Surrogate-model predictions

Within ML-estimated r²SCAN+rVV10, P63/mmc Re(10-11) on Pnnm Pd2B(101) is found to have an interface separation energy of 4.76 J/m². the Ag2BaS2 (0001) [P-3m1]/Ca2SnO4 (010) [Pbam] interface was studied in ML-estimated r²SCAN+rVV10, where its interface separation energy equals 0.96 J/m². Within ML-estimated r²SCAN+rVV10, P-3m1 Ni2In3(10-10) on I41md TaP(001) is found to have an interface separation energy of 3.71 J/m². Within ML-estimated r²SCAN+rVV10, the HfTe2 (0001) [P-3m1]/PbClF (001) [P4/nmm] interface (remark: this method failed a lab check: work of separation) is found to have an interface separation energy of 0.2 J/m². Within ML-estimated r²SCAN+rVV10, Pm-3m Ti3AlC(111) on I4/mmm VNi3(112) is found to have an interface separation energy of 4.9 J/m². Within ML-estimated r²SCAN+rVV10, the ScB2 (10-11) [P6/mmm]/MoSi2 (001) [I4/mmm] interface is found to have an interface separation energy of 3.13 J/m². Within ML-estimated r²SCAN+rVV10, Fd-3m LaRh2(111) on P-3m1 Pr2O2S(0001) (remark: this method failed a lab check: work of separation) is found to have an interface separation energy of 1.26 J/m². Within ML-estimated r²SCAN+rVV10, a Cu3Au (111) coating on NbB (111) (remark: this method has passed no lab check, and failed one on pairs that react) is found to have a work of interfacial separation per unit area of 3.34 J/m². the NbB (001) [Cmcm]/Hf5Ge3 (10-10) [P63/mcm] interface was studied in ML-estimated r²SCAN+rVV10, where its interface separation energy equals 4.86 J/m². the AuSn (0001) [P63/mmc]/HfN (100) [Fm-3m] interface was studied in ML-estimated r²SCAN+rVV10, where its interface separation energy equals 1.91 J/m². the Ti2O3 (01-12) [R-3c]/Si2N2O (100) [Cmc21] interface was studied in ML-estimated r²SCAN+rVV10 (remark: this method failed a lab check: work of separation), where its interface separation energy equals 3.14 J/m². the CaAgAs (10-10) [P-62m]/InAs (111)A [F-43m] interface was studied in ML-estimated r²SCAN+rVV10, where its interface separation energy equals 1.24 J/m². the LaZn5 (0001) [P6/mmm]/LaSn3 (110) [Pm-3m] interface was studied in ML-estimated r²SCAN+rVV10, where its interface separation energy equals 1.82 J/m². the ScRh3 (100) [Pm-3m]/ErMg (100) [Pm-3m] interface was studied in ML-estimated r²SCAN+rVV10, where its interface separation energy equals 4.58 J/m². Within ML-estimated r²SCAN+rVV10, the AlN (0001)A [P63mc]/Hf2N2S (0001) [P-3m1] interface is found to have an interface separation energy of 3.61 J/m². Within ML-estimated r²SCAN+rVV10, Fm-3m Al(111) on P4/nmm Ba2OTe(001) (remark: this method failed a lab check: work of separation) is found to have an interface separation energy of 0.5 J/m². Within ML-estimated r²SCAN+rVV10, P63/mmc Ti2AlC(0001) on Fm-3m MgO(100) (remark: this method failed a lab check: work of separation) is found to have an interface separation energy of 0.95 J/m². Within ML-estimated r²SCAN+rVV10, the Zr3Al3C5 (0001) [P63/mmc]/SrAg5 (10-10) [P6/mmm] interface is found to have an interface separation energy of 2.04 J/m². Within ML-estimated r²SCAN+rVV10, the Tl2PtCl6 (111) [Fm-3m]/C (111) [Fd-3m] interface is found to have an interface separation energy of 0.33 J/m². the Ca (111) [Fm-3m]/Ti2N (110) [P42/mnm] interface was studied in ML-estimated r²SCAN+rVV10, where its interface separation energy equals 1.76 J/m². the TmAu (110) [Pm-3m]/AlF3 (11-20) [R-3c] interface was studied in ML-estimated r²SCAN+rVV10 (remark: this method failed a lab check: work of separation), where its interface separation energy equals 1.32 J/m². Within ML-estimated r²SCAN+rVV10, P4/mbm Ta3B2(100) on Pa-3 ZnSe2(100) (remark: this method failed a lab check: work of separation) is found to have an interface separation energy of 3.19 J/m². Within ML-estimated r²SCAN+rVV10, the ScSi (111) [Cmcm]/BeSe (110) [F-43m] interface (remark: this method failed a lab check: work of separation) is found to have an interface separation energy of 0.9 J/m². Within ML-estimated r²SCAN+rVV10, the SrSn2As2 (0001) [R-3m]/TlInS2 (0001) [P63/mmc] interface (remark: this method failed a lab check: work of separation) is found to have an interface separation energy of 0.31 J/m². the In (110) [I4/mmm]/SrSb2O6 (10-12) [P-31m] interface was studied in ML-estimated r²SCAN+rVV10 (remark: this method failed a lab check: work of separation), where its interface separation energy equals 1.28 J/m². the Ag3Sn (100) [Pmmn]/MgAu (111) [Pm-3m] interface was studied in ML-estimated r²SCAN+rVV10, where its interface separation energy equals 1.73 J/m². Within ML-estimated r²SCAN+rVV10, the Sr2In2O5 (100) [Ima2]/ZnGa2Te4 (100) [I-4] interface is found to have an interface separation energy of 1 J/m². the InGaN2 (010) [Pmc21] [wurtzite (10-10)]/LiBr (100) [Fm-3m] interface was studied in ML-estimated r²SCAN+rVV10, where its interface separation energy equals 0.75 J/m². Within ML-estimated r²SCAN+rVV10, the YSi2 (10-10) [P6/mmm]/Pt2Si3 (10-10) [P63/mmc] interface is found to have an interface separation energy of 1.96 J/m². Within ML-estimated r²SCAN+rVV10, an AgMg (110) coating on K-terminated KMgF3 (001) (remark: this method failed a lab check: a work of adhesion's change between two substrates) is found to have a work of interfacial separation per unit area of 0.32 J/m². a Ba (110) coating on polar orthorhombic hafnia-type HfO2 (110) was studied in ML-estimated r²SCAN+rVV10 (remark: this method failed a lab check: a work of adhesion's change between two substrates), where its work of interfacial separation per unit area equals 1.15 J/m². Within ML-estimated r²SCAN+rVV10, the Ni2In3 (01-11) [P-3m1]/MoB (001) [I41/amd] interface is found to have an interface separation energy of 2.65 J/m².